Machine-learning estimates for materials that may not exist.

When triclinic CaNiW2O8 [P-1] is calculated with ML-DFT-r2SCAN, the slope of ln(magnetic moment) vs. ln(volume) is 0.0.
When LiCr5Se8 [C2/m] is calculated with ML-DFT-r2SCAN, the slope of ln(magnetic moment) vs. ln(volume) is 0.4.
When rhombohedral HfMnRh2 [R-3] is calculated with ML-DFT-r2SCAN, the slope of ln(magnetic moment) vs. ln(volume) is 0.3.
We ran ML-r²SCAN+U on rhombohedral Zn2NiWO6 [R3] and found that its slope of ln(magnetic moment) vs. ln(volume) is 0.0.
We ran ML-r²SCAN+U on BaZr2CrO5 [I4/mcm] and found that its slope of ln(magnetic moment) vs. ln(volume) is 0.3.
When KCoCl3 [P63/mmc] is calculated with ML-r²SCAN+U, the slope of ln(magnetic moment) vs. ln(volume) is 0.1.
We ran ML-DFT-r2SCAN on trigonal VNi3Zn2 [P-3m1] and found that its slope of ln(magnetic moment) vs. ln(volume) is 3.2.
We ran ML-DFT-r2SCAN on tetragonal MgNi5Be4 [P4/mmm] and found that its slope of ln(magnetic moment) vs. ln(volume) is 4.1.
When triclinic C22H28MnN4O6 [P-1] is calculated with ML-r²SCAN+rVV10, the slope of ln(magnetic moment) vs. ln(volume) is 0.0.
We ran ML-DFT-r2SCAN on RbCoMnO4 [P21/m] and found that its slope of ln(magnetic moment) vs. ln(volume) is 0.2.
When tetragonal VFe7 [I4/mmm] is calculated with ML-DFT-r2SCAN, the slope of ln(magnetic moment) vs. ln(volume) is 0.8.
We ran ML-DFT-r2SCAN on cubic CuPbO3 [Im-3] and found that its slope of ln(magnetic moment) vs. ln(volume) is 0.2.
When monoclinic Ba3Cu2RuO9 [C2/m] is calculated with ML-r²SCAN+U, the slope of ln(magnetic moment) vs. ln(volume) is 0.4.
When YbIrGe [Pnma] is calculated with ML-DFT-r2SCAN, the slope of ln(magnetic moment) vs. ln(volume) is -0.1.
We ran ML-DFT-r2SCAN on orthorhombic LaNi2N2 [Pna21] and found that its slope of ln(magnetic moment) vs. ln(volume) is 2.0.
When monoclinic Sc3Mn2O7 [P21] is calculated with ML-r²SCAN+U, the slope of ln(magnetic moment) vs. ln(volume) is 0.2.
When RuIrO3 [P2/m] is calculated with ML-DFT-r2SCAN, the slope of ln(magnetic moment) vs. ln(volume) is 4.1.
When triclinic SrMnFe4O7 [P1] is calculated with ML-r²SCAN+U, the slope of ln(magnetic moment) vs. ln(volume) is 0.2.
When RaCu4O4 [P4/nbm] is calculated with ML-DFT-r2SCAN, the slope of ln(magnetic moment) vs. ln(volume) is 0.1.
When hexagonal Mn3N2Ge [P63/mmc] is calculated with ML-DFT-r2SCAN, the slope of ln(magnetic moment) vs. ln(volume) is 0.9.
We ran ML-DFT-r2SCAN on tetragonal MgMnAl14CoPd9 [P4/mmm] and found that its slope of ln(magnetic moment) vs. ln(volume) is 1.7.
When monoclinic Yb2Hf4FeMoPt4 [P21/m] is calculated with ML-DFT-r2SCAN, the slope of ln(magnetic moment) vs. ln(volume) is 2.5.
When orthorhombic Hf6FeGe5 [Immm] is calculated with ML-DFT-r2SCAN, the slope of ln(magnetic moment) vs. ln(volume) is 1.6.
When hexagonal BaIr3Cu2 [P6/mmm] is calculated with ML-DFT-r2SCAN, the slope of ln(magnetic moment) vs. ln(volume) is 4.0.
We ran ML-DFT-r2SCAN on tetragonal Ti3RhCo2 [P4/mmm] and found that its slope of ln(magnetic moment) vs. ln(volume) is 1.6.
We ran ML-DFT-r2SCAN on tetragonal TaMn2Al5 [I4/mmm] and found that its slope of ln(magnetic moment) vs. ln(volume) is 1.5.
We ran ML-DFT-r2SCAN on GaFeRuAs [F-43m] and found that its slope of ln(magnetic moment) vs. ln(volume) is 3.1.
When orthorhombic Ir3InB2 [Pmma] is calculated with ML-DFT-r2SCAN, the slope of ln(magnetic moment) vs. ln(volume) is 2.8.
When hexagonal Sr3Cu(CN)3 [P63/m] is calculated with ML-DFT-r2SCAN, the slope of ln(magnetic moment) vs. ln(volume) is 0.2.
We ran ML-DFT-r2SCAN on Cr4Zn2ThN [P-3m1] and found that its slope of ln(magnetic moment) vs. ln(volume) is 1.1.
We ran ML-DFT-r2SCAN on tetragonal Lu2FeZn8 [P4/mmm] and found that its slope of ln(magnetic moment) vs. ln(volume) is 0.9.
When tetragonal Ta4Co5Zn [P4/mmm] is calculated with ML-DFT-r2SCAN, the slope of ln(magnetic moment) vs. ln(volume) is 1.5.